Estimates, from a fitted model

Columns: ML-estimated lattice parameter a [ångströms]; ML-estimated average atomic volume [Å^3]; ML-estimated Debye temperature [kelvin]
KSrFeF₆ [P3̄1c, trigonal]: 6.8, 16.01, 302
MgMoSi [P6̄2m, hexagonal]: 7.0, 15.81, 430
Pr₁.₉Tb₀.₁O₃ [P3̄m1, trigonal]: 4.83, 15.97, 351
Sr9Yb2Si6O24 [R-3]: 9.8, 13.91, 450
Y₄Si₂Se₃O₇ [I4₁/amd, tetragonal]: 9.7, 15.23, 391
CsBiSe [P4/nmm, tetragonal]: 5.87, 39.1, 123
P₇Pd₁₂Y₂ [P6̄, hexagonal]: 9.6, 15.21, 267
YCu₁₀.₈Ga₁.₂ [I4/mmm, tetragonal]: 7.6, 13.36, 322